Surrogate-model predictions for materials that may not exist

In3TaS4 (indium tantalum sulfide) (I-43m); ML-r2SCAN meta-GGA; electronic dielectric constant 7.6
Mg2Ti3V2GeO14 (Cmmm); ML-HSE06 hybrid DFT; electronic dielectric constant 4.9
Cd2Ge2AsP3 (P2221); ML-HSE06 hybrid DFT; electronic dielectric constant 10
FrCoF3 (francium cobalt fluoride) (C2/m); ML-r2SCAN+U and HSE06; electronic dielectric constant 2.5
LaYTiGeS2O4 (P-1); ML-r2SCAN meta-GGA; electronic dielectric constant 6.6
AgSO3 (I-4); ML-HSE06 hybrid DFT; electronic dielectric constant 2.8
Sr10(SbO4)6S (P-3); ML-HSE06 hybrid DFT; electronic dielectric constant 3.4
AgCoTaO4 (silver cobalt tantalum oxide) (P-1); ML-HSE06 hybrid DFT; electronic dielectric constant 4.4
SrMo4Re2Se8 (strontium molybdenum rhenium selenide) (P-1); ML-r2SCAN and r2SCAN+rVV10; electronic dielectric constant 13
BiSi2Se6 (P-1); ML-r2SCAN meta-GGA; electronic part of the relative permittivity at the r²SCAN level 7.4
MnFe2CuC4O13 (P63); ML-HSE06 hybrid DFT; electronic dielectric constant 3.7
Cs3La3ZrSe8 (cesium lanthanum zirconium selenide) (R-3m); ML-r2SCAN and r2SCAN+rVV10; electronic dielectric constant 5.1
Si4O7 (C2/c); ML-HSE06, on the structure from r2SCAN; optical dielectric constant ε∞ calculated with HSE06 2.5
Ag2ZnGa2Se5 (silver zinc gallium selenide) (C2221); ML-r2SCAN meta-GGA; electronic part of the relative permittivity at the r²SCAN level 7.5
CoFeF4 (cobalt iron fluoride) (P21/c); ML-HSE06 hybrid DFT; electronic dielectric constant 2.4
Ba2PuScO6 (barium plutonium scandium oxide) (I-4m2); ML-HSE06 hybrid DFT; electronic dielectric constant 4.4